1. Ba₃MnRu₂O₉ [P6₃/mmc, No. 194]: ML-r2SCAN+U and PBEsol+U electronic part of the relative permittivity (ε_el) 9
2. Mg₇NiO₈ [P4/mmm, No. 123]: ML-DFT (r2SCAN) r2SCAN electronic dielectric constant 3.4
3. SrSbF₇ [P2₁/m, No. 11]: ML-DFT (r2SCAN) electronic part of the relative permittivity (ε_el) 2.2
4. K₂BaBe₂H₈ [P1, No. 1]: ML-DFT (r2SCAN) electronic part of the relative permittivity (ε_el) 2.9
5. BaSO₃ [P2₁/m, No. 11]: ML-hybrid DFT (HSE06) electronic part of the relative permittivity (ε_el) 2.9
6. Li₂Ni₂₃O₂₄ [R3̄m, No. 166]: ML-hybrid DFT (HSE06) electronic part of the relative permittivity (ε_el) 4.9
7. Bi4Sn3O12 [P-1]: ML-DFT (r2SCAN) r2SCAN electronic dielectric constant 5.2
8. Sr₃Sn₂O₇ [I4/mmm, No. 139]: ML-r2SCANh electronic part of the relative permittivity (ε_el) 3.6